Estimated by a model fitted to DFT

bixbyite In₂O₃ in Ia3̄, molybdenum–calcium defect pair (MoIn–CaIn) | ML-estimated HSE | complex binding energy (isolated defects minus complex) for (Ca(In)-Mo(In))• formed from Ca(In)′ + Mo(In)•• 0.97 eV
tungstenite (WS₂) in P6₃/mmc, iron–iron defect pair (FeW–FeW) | surrogate HSE | complex binding energy (isolated defects minus complex) for (Fe(W)-Fe(W))′′ formed from Fe(W)′′ + Fe(W)× 0.07 eV
low quartz (SiO₂), antimony–hafnium defect pair (SbSi–HfSi) | ML-estimated HSE | complex binding energy (isolated defects minus complex) for (Hf(Si)-Sb(Si))′ formed from Hf(Si)× + Sb(Si)′ 0.54 eV
hexagonal BN, hydrogen–sodium defect pair (Hᵢ–Na(B)) | ML-estimated HSE | complex binding energy (isolated defects minus complex) for EF = Ev + Eg/2 4.93 eV
monoclinic ZrO₂, tungsten–nitrogen defect pair (WZr–NO) | surrogate HSE | complex binding energy (isolated defects minus complex) for n-type limit, EF = Ec -0.08 eV
monoclinic HfO₂, nitrogen–copper defect pair (Nᵢ–Cuᵢ) | ML-estimated HSE | complex binding energy (isolated defects minus complex) for EF = Ev + Eg/2 0.86 eV
zinc-blende AlAs, silicon–gallium defect pair (SiAl–GaAl) | ML-HSE | complex binding energy (isolated defects minus complex) for neutral pair from neutral constituents 0.03 eV
wurtzite GaN, rhenium–boron defect pair (ReGa–BGa) | ML-estimated HSE | complex binding energy (isolated defects minus complex) for (B(Ga)-Re(Ga))′ formed from B(Ga)× + Re(Ga)′ 0.29 eV
beta-SiC, chromium–nitrogen defect pair (Crᵢ–N(C)) | estimated HSE | complex binding energy (isolated defects minus complex) for (N(C)-Crᵢ)•• formed from N(C)• + Crᵢ• -0.33 eV
diamond-cubic Ge in Fd-3m, Cl on Ge's site next to a vacancy of Ge | ML-predicted HSE | complex binding energy (isolated defects minus complex) for neutral pair from neutral constituents 3.61 eV
zincite (ZnO), hydrogen–tantalum defect pair (Hᵢ–Ta(Zn)) | surrogate HSE | complex binding energy (isolated defects minus complex) for EF = Ev + Eg/2 -1.25 eV
zircon (ZrSiO₄), indium–fluorine defect pair (InSi–FO) | ML-estimated HSE | complex binding energy (isolated defects minus complex) for (F(O)-In(Si))× formed from F(O)• + In(Si)′ 0.98 eV
diamond cubic Si in Fd3̄m, chromium–nitrogen defect pair (Crᵢ–N(Si)) | surrogate HSE | complex binding energy (isolated defects minus complex) for neutral pair from neutral constituents 2.1 eV
theta-Al₂O₃, potassium–iron defect pair (Kᵢ–Feᵢ) | surrogate HSE | complex binding energy (isolated defects minus complex) for neutral pair from neutral constituents 0.46 eV
zinc-blende GaSb, gallium–carbon defect pair (GaSb–CGa) | ML-HSE | complex binding energy (isolated defects minus complex) for (C(Ga)-Ga(Sb))× formed from C(Ga)• + Ga(Sb)′ 0.85 eV
2H-MoS2 in P63/mmc, P on S's site next to interstitial Cu | estimated HSE | complex binding energy (isolated defects minus complex) for EF = Ev + Eg/2 0.82 eV
monoclinic HfZrO₄ in Pc, germanium–boron defect pair (GeHf–BZr), chemically ordered alloy | ML-estimated HSE | complex binding energy (isolated defects minus complex) for (B(Zr)-Ge(Hf))′′′′ formed from B(Zr)′′ + Ge(Hf)′′ 0.1 eV
β-Ga2O3 in C2/m, Sn on Ga's site next to Sr on Ga's site | estimated HSE | complex binding energy (isolated defects minus complex) for (Sn(Ga)-Sr(Ga))× formed from Sn(Ga)• + Sr(Ga)′ 0.37 eV
wurtzite AlN in P6₃mc, chromium–barium defect pair (Crᵢ–Ba(Al)) | estimated HSE | complex binding energy (isolated defects minus complex) for neutral pair from neutral constituents 3.45 eV
zinc-blende GaAs in F-43m, Be on Ga's site next to interstitial Cl | ML-predicted HSE | complex binding energy (isolated defects minus complex) for (Be(Ga)-Clᵢ)× formed from Be(Ga)′ + Clᵢ• 0.82 eV
cubic diamond (C), nitrogen–chlorine defect pair (Nᵢ–Clᵢ) | estimated HSE | complex binding energy (isolated defects minus complex) for p-type limit, EF = Ev 1.42 eV
rhombohedral LaAlO3 in R-3c, Hf on Al's site next to Mo on La's site | estimated HSE | complex binding energy (isolated defects minus complex) for neutral pair from neutral constituents 1.23 eV
CuAu-I ordered InGaAs₂, lithium–fluorine defect pair (LiGa–FAs), chemically ordered alloy | estimated HSE | complex binding energy (isolated defects minus complex) for neutral pair from neutral constituents 3.03 eV